Properties predicted by machine learning for real and hypothetical materials

We ran ML-r2SCAN+rVV10 with HSE06 band edges on a substitutional Li impurity at the Cd site in CdZnSe2 in Cm (remark: further charges may be stable) and found that its (0/−) CTL above the VBM is 0.1 eV. When a substitutional C impurity at the O site in Bi2O3 in Pnma is calculated with ML-r2SCAN with HSE06 band edges (remark: further charges may be stable), the (0/−) CTL above the VBM is 2.1 eV. We ran ML-r2SCAN with HSE06 band edges on a missing O atom in PO(AsO4) in P212121 (remark: further charges may be stable) and found that its (0/−) CTL above the VBM is 3.9 eV. We ran ML-r2SCAN+rVV10 with HSE06 band edges on Ga on Ge's site in GeS2 in P21/c (remark: further charges may be stable) and found that its (0/−) CTL above the VBM is 1.0 eV. We ran ML-r2SCAN+rVV10 with HSE06 band edges on a substitutional O impurity at the S site in ScInS2 in R3m (remark: further charges may be stable) and found that its (0/−) CTL above the VBM is 0.9 eV. We ran ML-r2SCAN+rVV10 with HSE06 band edges on interstitial Se in Al8SiSn3SeS3 in P-4m2 (remark: further charges may be stable) and found that its (0/−) CTL above the VBM is 0.6 eV. When a substitutional Ta impurity at the Hf site in CeHfO4 in C2/c is calculated with ML-r2SCAN with HSE06 band edges (remark: further charges may be stable), the (0/−) CTL above the VBM is 3.7 eV. When a substitutional Ti impurity at the Ta site in Cu3TaS4 in P-43m is calculated with ML-r2SCAN+rVV10 with HSE06 band edges (remark: further charges may be stable), the (0/−) CTL above the VBM is 0.4 eV. We ran ML-hybrid DFT (HSE06) on Cu on Sr's site in Sr2ZnBiSb in Cmc21 (remark: further charges may be stable) and found that its (0/−) CTL above the VBM is 0.0 eV. When a substitutional C impurity at the S site in Ag2CdSiSe2S2 in C2 is calculated with ML-r2SCAN with HSE06 band edges (remark: further charges may be stable), the (0/−) CTL above the VBM is 0.8 eV. We ran ML-hybrid DFT (HSE06) on a substitutional Cr impurity at the Ge site in Cd2GeSnP4 in I-4 (remark: further charges may be stable) and found that its (0/−) CTL above the VBM is 0.8 eV. When a substitutional Mn impurity at the Se site in KAgSe in Cmcm is calculated with ML-hybrid DFT (HSE06) (remark: further charges may be stable), the (0/−) CTL above the VBM is 2.1 eV. When a substitutional Be impurity at the B site in Mg2B2O5 in P-1 is calculated with ML-r2SCAN with HSE06 band edges (remark: further charges may be stable), the (0/−) CTL above the VBM is 1.9 eV. When C on P's site in In2AsP in R3m is calculated with ML-r2SCAN+rVV10 with HSE06 band edges (remark: further charges may be stable), the (0/−) CTL above the VBM is 0.0 eV. We ran ML-r2SCAN with HSE06 band edges on a Mg-on-F antisite defect in Sr7MgRu8F48 in P1 (remark: further charges may be stable) and found that its (0/−) CTL above the VBM is 2.7 eV. When a substitutional Mg impurity at the Al site in Ba3Al4O9 in P-1 is calculated with ML-hybrid DFT (HSE06) (remark: further charges may be stable), the (0/−) CTL above the VBM is 0.9 eV. We ran ML-r2SCAN with HSE06 band edges on an Ag-on-Si antisite defect in Ag2SiSeS2 in Imm2 (remark: further charges may be stable) and found that its (0/−) CTL above the VBM is 0.5 eV. We ran ML-hybrid DFT (HSE06) on a substitutional Li impurity at the Zn site in ZnBe2Se3 in Cc (remark: further charges may be stable) and found that its (0/−) CTL above the VBM is 0.1 eV. When a substitutional Ta impurity at the Sn site in SnPO3F in P21/c is calculated with ML-hybrid DFT (HSE06) (remark: further charges may be stable), the (0/−) CTL above the VBM is 3.6 eV. We ran ML-hybrid DFT (HSE06) on a substitutional H impurity at the P site in ZnSnP14 in Pnma (remark: further charges may be stable) and found that its (0/−) CTL above the VBM is 1.4 eV. We ran ML-r2SCAN with HSE06 band edges on a missing Mn atom in Cu2Mn3Te4 in Pna21 (remark: further charges may be stable) and found that its (0/−) CTL above the VBM is 0.2 eV. When a substitutional As impurity at the Si site in ZnSiP2 in I-42d is calculated with ML-hybrid DFT (HSE06) (remark: further charges may be stable), the (0/−) CTL above the VBM is 1.9 eV. We ran ML-r2SCAN+rVV10 with HSE06 band edges on a Ga-on-Fr antisite defect in FrGa3 in I-4m2 (remark: further charges may be stable) and found that its (0/−) CTL above the VBM is 0.3 eV. We ran ML-r2SCAN with HSE06 band edges on a substitutional Ba impurity at the Zn site in ZnSe in P63mc (remark: further charges may be stable) and found that its (0/−) CTL above the VBM is 2.9 eV. When a substitutional N impurity at the O site in Y3O4Br in Cmcm is calculated with ML-r2SCAN with HSE06 band edges (remark: further charges may be stable), the (0/−) CTL above the VBM is 2.4 eV. We ran ML-hybrid DFT (HSE06) on a substitutional Mg impurity at the Pr site in Ca3Pr2Si3O12 in Ia-3d (remark: further charges may be stable; 4f levels left out) and found that its (0/−) CTL above the VBM is 0.8 eV. We ran ML-hybrid DFT (HSE06) on P vacancy in BaCa5CdSi2P12 in Cc (remark: further charges may be stable) and found that its (0/−) CTL above the VBM is 1.6 eV. We ran ML-DD-RSH-CAM on a missing Se atom in Cd3SeS2 in Cc (remark: further charges may be stable) and found that its (0/−) CTL above the VBM is 2.7 eV. When S on O's site in Dy2O3 in P-3m1 is calculated with ML-r2SCAN with HSE06 band edges (remark: further charges may be stable; 4f levels left out), the (0/−) CTL above the VBM is 5.4 eV. We ran ML-hybrid DFT (HSE06) on Sn vacancy in LaZnFeSnO6 in Pc (remark: further charges may be stable) and found that its (0/−) CTL above the VBM is 1.2 eV. When a substitutional Ag impurity at the Hg site in NaCaHgAlS4 in Pc is calculated with ML-hybrid DFT (HSE06) (remark: further charges may be stable), the (0/−) CTL above the VBM is 0.8 eV. We ran ML-r2SCAN+rVV10 with HSE06 band edges on a substitutional N impurity at the Se site in AgGaTeSe in Cc (remark: further charges may be stable) and found that its (0/−) CTL above the VBM is 0.0 eV.